These notes report only estimates from a machine-learned model of what the named methods would give, not calculations or measurements. Some random noise has been added.

In the surrogate HSE06 description of SnO containing the Mn_i defect and Cl substituting for O as nearest neighbours (remark: all defects neutral), the pairwise binding energy is 0.0 eV.
Based on surrogate HSE06, the complex binding energy (sum of the two neutral formation energies minus that of the neutral pair) for the first-neighbour pair formed by the Hf_i defect and an extra vanadium atom between lattice sites in cuprite Cu2O is estimated at 1.3 eV.
In the surrogate HSE06 description of a single B interstitial and Pd at an interstitial site on neighbouring sites in fluorite CeO2 (remark: all defects neutral), the pairwise binding energy is 0.28 eV.
The surrogate HSE06 prediction for the neutral-pair binding energy (positive when the pair is more stable than its separate neutral parts) of the Bi_O substitutional defect adjacent to the Re_Ga substitutional defect in Ga2O3 is -1.1 eV.
